Surrogate-model predictions for real and hypothetical materials

compound	symmetry	theory	largest gap in the phonon spectrum [cm⁻¹]
CoGa4N5	P-4m2	ML-r2SCAN meta-GGA	78
ScCr3(BO3)4	R32	ML-r2SCAN+U	231
Bi2SbRuS2O4	C2/m	ML-r2SCAN+rVV10	15
HfMn2	P6_3/mmc	ML-r2SCAN meta-GGA	4
TiFeRuSn	P63/mmc	ML-r2SCAN meta-GGA	0
TiGe3	Pmmn	ML-r2SCAN meta-GGA	0
Sr3Co2Fe2O5Se2	P1	ML-r2SCAN meta-GGA	25
Ra2ZnNiO4	Cmc2_1	ML-r2SCAN meta-GGA	23
Fr2NaLi4Mn3Cl14	C2	ML-r2SCAN+U+rVV10	24
RbVCu3Ge3O12	P-1	ML-r2SCAN+U	128
Ca2GaOsO6	P2_1/c	ML-r2SCAN meta-GGA	70
La2NiNaO6	P2_1/c	ML-r2SCAN+U	19
BAsP	P2_1/c	ML-r2SCAN meta-GGA	168
Ca3AlP3	Cmce	ML-r2SCAN+rVV10	23
NbOI2	C2	ML-r2SCAN+rVV10	129
Na2Bi8Mo3O22	R3	ML-r2SCAN+rVV10	130